These calculated values have been blurred a little, so none is exact

## Al2O3, +1 state of interstitial K, corundum
approximate r2SCAN results
rate-limiting migration barrier (within the (0 0 1) plane): 3.06 eV

## orthorhombic YF3, interstitially diffusing Sn in charge state 0
approximate r2SCAN results
activation energy for migration (along [0 1 0]): 0.53 eV

## SnO (P4/nmm), +1 state of interstitial In atoms, tetragonal
approximate r2SCAN results
diffusion barrier (within the (0 0 1) plane): 0.78 eV

## SiC, Al_Si + V_Si complex with charge -1, 3C
approximate r2SCAN results
remark: The program warned of excitonic_instability at the lowest form or on the highest hop, so an electronic state may not be the lowest; At the highest saddle the closed shell isn't the lowest electronic state; If the spin changes on the way, to 2 unpaired electrons, the barrier in r2SCAN could be as low as 4.79 eV; If the spin changes on the way, to 2 unpaired electrons, the barrier in HSE06 could be as low as 5.42 eV
long-range migration barrier (in all three dimensions): 5.4 eV

## SiO2, mobile interstitial N with charge -3, α-quartz
approximate r2SCAN results
remark: r2SCAN's barrier changed by +0.39 eV from the smaller supercell to the larger, so it may not be converged in the cell's size; In r2SCAN another form that isn't compact lies up to 0.2 eV below the one that the barrier counts from; The lowest form's or the saddle's largest moves, in the smaller cell and then in HSE06, add up to over 0.8 Å, so HSE06's value is less sure
migration enthalpy (in all three dimensions): 2.16 eV

## SnO2 (P42/mnm), Pt on interstitial sites in charge state +2, rutile
approximate r2SCAN results
hopping barrier for long-range diffusion (along [0 0 1]): 1.03 eV

## HfSiO4, K interstitial carrying total charge +1, zircon-type
approximate r2SCAN results
activation energy for migration (along [0 0 1]): 0.18 eV

## NiSi, Si-site P with an adjacent Si vacancy, orthorhombic
approximate r2SCAN results
migration barrier (at least along [0 1 0]): 1.19 eV

## ZnTe (F-43m), vacancy-mediated As diffusion, zinc-blende, on Te's site, paired with a vacancy of Te, charge +1
approximate HSE06 results
migration barrier (in all three dimensions): 2.47 eV

## GaN, Hf_i with charge +4, wurtzite
approximate HSE06 results
remark: In r2SCAN a form with the displaced host atom further from the guest, or the host further rearranged, lies up to 0.2 eV below the lowest compact form
migration barrier (within the (0 0 1) plane): 1.9 eV

## CdTe (F-43m), diffusing Ar interstitials in charge state 0, zinc-blende
approximate HSE06 results
kinetic barrier to long-range diffusion (in all three dimensions): 0.71 eV

## ZnO (P63mc), Li on Zn moving with a neighbouring V_Zn [-3], wurtzite
approximate r2SCAN results
remark: The guest and the vacancy have formal charges of one sign, so they may repel, and be kept together only by the definition
long-range migration barrier (within the (0 0 1) plane): 1.23 eV

## ZnS (F-43m), Cr migration by the interstitial mechanism, zinc-blende, charge +1, unpaired electrons: 5
approximate r2SCAN results
migration barrier (in all three dimensions): 0.54 eV

## WS2, N in interstitial configuration, q = 0, bulk 2H, unpaired electrons: 1
approximate r2SCAN results
migration barrier (within the (0 0 1) plane): 2.57 eV

## Sc2O3, Sc-site Hf with an adjacent Sc vacancy [-2], bixbyite
approximate r2SCAN results
migration energy (in all three dimensions): 3.75 eV

## GeO2 (P3121), migration of interstitial W, α-quartz, charge +2
approximate HSE06 results
remark: r2SCAN's barrier changed by +0.51 eV from the smaller supercell to the larger, so it may not be converged in the cell's size; In r2SCAN a form with the displaced host atom further from the guest, or the host further rearranged, lies up to 0.1 eV below the lowest compact form
long-range migration barrier (along [0 0 1]): 1.74 eV